Provenance: each value below was estimated by a machine-learned model emulating the named method, and none was calculated or measured. Some random noise has been added.

Using ML-HSE06, we find that the binding energy (positive if they attract) (between neutral defects) for Cd at a substitutional site adjacent to vanadium at a substitutional site in diamond-cubic Ge is 0.7 eV.
ML-r2SCAN predicts the interfacial work of separation for a film of CuAu(101) on C40-type TaSi2(11-21) with 7.8 Cl atoms per square nanometre at the interface (remark: not checked against measurements) to be 0.4 J/m2.
If you need the Eb for neutral pair from neutral constituents (> 0 is attractive) for interstitial Ta next to interstitial Zr in zinc-blende CdTe (F-43m), ML-HSE06 gives 2.19 eV.
With exchange and correlation described by ML-r2SCAN, the bulk-to-interface transfer energy (dopant energy at the best interface site minus that in the semiconductor) for the Cl_i defect located at the Ge(001)/Sc3Si5 boundary (remark: an idealized interface) is -4.5 eV.
Going by ML-HSE06, the binding energy Eb (positive = bound) for neutral defects for the (Be_{Si} + Co_{i}) complex in zinc blende Si0.5Ge0.5 (ordered alloy phase) should be 1.66 eV.
Entry for one B atom in place of a host Si atom at the SiGe(110) face beneath a layer of HfSi (remark: an idealized interface): ML-r2SCAN segregation energy (best interface site versus semiconductor bulk, negative values favour pile-up) = about -1.4 eV.
Property: interfacial work of separation (both surfaces relaxed, impurity retained by the one that binds it more strongly); system: a layer of Ru(0001) on a substrate of fluorite-type SrF2(110) with Mg impurities at 3.2e14 cm⁻² sandwiched between them (remark: this method failed a lab check: a work of adhesion's change between two substrates); ML-r2SCAN+rVV10 value: about 1.82 J/m2.
When interstitial Ag next to interstitial Au in diamond-cubic Ge (Fd-3m) is treated with ML-HSE06, the complex binding energy (neutral defects, positive if bound) is 1.4 eV.
The short answer is that the ML-r2SCAN+rVV10 relaxed separation work for the Sb(0001)/wurtzite-type ZnO(10-10) interface after the addition of 1 ML of F (remark: this method failed a lab check: a work of adhesion's change between two substrates) is about 0.8 J/m2.
Next is a pair made of an interstitial sodium atom and a substitutional bismuth impurity at the yttrium site in cubic Y2O3 (Ia-3), where ML-HSE06 puts the pairing energy (isolated defects minus complex) for neutral defects at 0.8 eV.
If ML-HSE06 is used for the bismuth–silver complex (BiGe–AgGe) in germanium (Ge), the resulting E_bind (neutral pair from neutral constituents, positive means attraction) is 1.2 eV.
The value we adopt for the ML-HSE06 binding energy (positive if they attract) (between neutral defects) of the La–vacancy pair (V_{Si}–La_{Si}) in silicon-I is 3.39 eV.
The ML-HSE06 functional places the binding energy (neutral defects, energy cost of separating the pair) for a complex of zirconium at an interstitial site and oxygen-site bismuth (Zrᵢ–Bi(O)) in rutile tin dioxide (P4₂/mnm) at about -0.12 eV.
The table lists the ML-r2SCAN interfacial work of separation for an overlayer of Ir(001) on zabuyelite-type Li2CO3(001) with S at a dose of 9.7e14 cm^-2 at the buried interface (remark: not checked against measurements) as 0.0 J/m2.
